Formula  Symmetry  Theory  low-frequency dielectric constant
tungsten triiodide  R$\bar{3}$m  ML-r2SCAN and r2SCAN+rVV10  6.7